Surrogate-model predictions

[estimated r²SCAN+rVV10] V₃B₂(110) [P4/mbm] grown on KMgF₃(100) [Pm3̄m] (remark: this method failed a lab check: work of separation): W_sep = 1 J/m²
[estimated r²SCAN+rVV10] P-6m2 NbN(10-10) on Fm-3m BaSe(100) (remark: this method failed a lab check: work of separation): W_sep = 0.7 J/m²
[estimated r²SCAN+rVV10] TiAl₃(112) [I4/mmm] grown on HfO₂(110) [Fm3̄m] (remark: this method failed a lab check: work of separation): W_sep = 1.5 J/m²
[estimated r²SCAN+rVV10] TmTl(110) [Pm3̄m] grown on HfPdSn(110) [F4̄3m] (remark: this method failed a lab check: work of separation): W_sep = 2.6 J/m²
[estimated r²SCAN+rVV10] Pm-3n V3Sn(100) on P63/m Nb3S4(11-20): W_sep = 2.1 J/m²
[estimated r²SCAN+rVV10] Fm-3m GdSb(100) on C2/m Ni3Sn4(001): W_sep = 1.5 J/m²
[estimated r²SCAN+rVV10] Cmcm YSi(111) on R-3m RbLaSe2(10-14) (remark: this method failed a lab check: work of separation): W_sep = 0.9 J/m²
[estimated r²SCAN+rVV10] HoTe(100) [Fm3̄m] grown on FeAl₃Si₂(001) [Pbcn]: W_sep = 1.7 J/m²
[estimated r²SCAN+rVV10] PdTe(101̄1) [P6₃/mmc] grown on W₂C(010) [Pbcn]: W_sep = 2.8 J/m²
[estimated r²SCAN+rVV10] ZrAl₃(001) [I4/mmm] grown on SnO(001) [P4/nmm] (remark: this method failed a lab check: work of separation): W_sep = 1.3 J/m²
[estimated r²SCAN+rVV10] Pb(001) on S-ended Ti2SC(0001) (211 MAX structure) (remark: this method has passed no lab check, and failed one on pairs that react): W_sep = 1 J/m²
[estimated r²SCAN+rVV10] OsP₂(101) [Pnnm] grown on SnF₄(001) [I4/mmm]: W_sep = 0.6 J/m²
[estimated r²SCAN+rVV10] MgF₂(110) with a Tl(0001) overlayer (remark: this method failed a lab check: a work of adhesion's change between two substrates): W_sep = 0.4 J/m²
[estimated r²SCAN+rVV10] P-3m1 ZrTe2(0001) on P63/mmc Sm(0001): W_sep = 1.6 J/m²
[estimated r²SCAN+rVV10] Im-3m W(100) on Pm-3m TiIr3(100): W_sep = 6.4 J/m²
[estimated r²SCAN+rVV10] TaSi₂(0001) [P6₄22] grown on Zr₂N₂S(0001) [P6₃/mmc] (remark: this method failed a lab check: work of separation): W_sep = 2.1 J/m²
[estimated r²SCAN+rVV10] Pnma Cr3C2(101) on R-3m NaScO2(0001) (remark: this method failed a lab check: work of separation): W_sep = 0.6 J/m²
[estimated r²SCAN+rVV10] YH₂(111) [Fm3̄m] grown on Zr₃AlN(001) [Cmcm]: W_sep = 2 J/m²
[estimated r²SCAN+rVV10] TaRu(101) [P4/mmm] grown on PbTe(100) [Fm3̄m] (remark: this method failed a lab check: work of separation): W_sep = 2 J/m²
[estimated r²SCAN+rVV10] ZrSi₂(010) [Cmcm] grown on RbSmO₂(0001) [R3̄m] (remark: this method failed a lab check: work of separation): W_sep = 0.4 J/m²
[estimated r²SCAN+rVV10] Sr-terminated SrMoO₃(001) with a Li(110) overlayer (remark: this method has passed no lab check, and failed one on pairs that react): W_sep = 1.1 J/m²
[estimated r²SCAN+rVV10] YbIn(110) [Pm3̄m] grown on Ni₃Sn₄(100) [C2/m]: W_sep = 2.5 J/m²
[estimated r²SCAN+rVV10] Pm-3m ScAl3(110) on Pmmn Cu3Ge(100): W_sep = 2.5 J/m²
[estimated r²SCAN+rVV10] Fm-3m TiC(100) on Cmcm NiB(010): W_sep = 3.5 J/m²